Estimated by a model fitted to DFT

corundum (alumina), nearest-neighbor Y_Al–Be_Al pair by surrogate hybrid DFT (HSE06) (remark: shallow levels aren't counted) → transition level above valence band (+2/+1) 0.33 eV
monoclinic HfO2 [P21/c], Na on Hf's site next to interstitial Mn by ML-hybrid DFT (HSE06) (remark: shallow levels aren't counted) → transition level above valence band (+2/+1) 1.11 eV
4H-SiC [P63mc], Mg on Si's site next to Sb on Si's site by ML-estimated hybrid DFT (HSE06) (remark: shallow levels aren't counted) → transition level above valence band (+1/0) 0.33 eV